Machine-learning estimates, not calculations

[estimated HSE06] monoclinic HfO2, As on Hf's site next to a vacancy of Hf (remark: shallow levels aren't counted): transition level below conduction band (0/-3) = 3.89 eV